Calculated results with some random noise added

Lu on Hf's site next to interstitial Cu in monoclinic HfO2 (P21/c) was studied in approximate DFT-HSE06, where its transition level above valence band (+2/+1) equals 1.31 eV.
Within approximate DFT-HSE06, the boron-aluminum pair (B_N–Al_B) in h-boron nitride (P6_3/mmc) (remark: Al_B–B_N(+3) may not be converged) is found to have a transition level above valence band (+3/+2) of 0.37 eV.
Within approximate DFT-HSE06, Au migration by the interstitial mechanism in HfZrO4 (Pc) (ordered ferroelectric, charge -1) (remark: In r2SCAN a form with the displaced host atom further from the guest, or the host further rearranged, lies up to 0.1 eV below the lowest compact form) is found to have a migration barrier (along [1 0 0]) of 0.94 eV.
Diffusion of interstitial vanadium in bixbyite yttria (q=+2, unpaired electrons: 3) was studied in approximate DFT-r2SCAN, where its migration barrier (in all three dimensions) equals 2.4 eV.
The hydrogen-iron pair (H_i–Fe_Ga) in β-gallium(III) oxide (C2/m) was studied in approximate DFT-HSE06, where its transition level above valence band (+2/+1) equals 0.42 eV.
Al on Si's site next to Mg on Si's site in α-quartz SiO2 (P3221) was studied in approximate DFT-HSE06 (remark: the host may rearrange around Al_Si–Mg_Si(+2); the host may rearrange around Al_Si–Mg_Si(+1)), where its transition level above valence band (+2/+1) equals 0.38 eV.
Si on In's site next to Ti on In's site in bixbyite In2O3 (Ia-3) was studied in approximate DFT-HSE06, where its binding energy (positive if they attract) (Fermi level at the conduction band's bottom) equals 0.18 eV.
The oxygen-magnesium pair (O_As–Mg_Ga) in zinc-blende gallium(III) arsenide was studied in approximate DFT-HSE06, where its transition level above valence band (0/-1) equals 1.39 eV.